Surrogate-model predictions

* Pm-3n Nb3Te(100) on Immm CsO(010): ML-predicted r2SCAN+rVV10 (remark: this method failed a lab check: work of separation) work of separation 1.6 J/m^2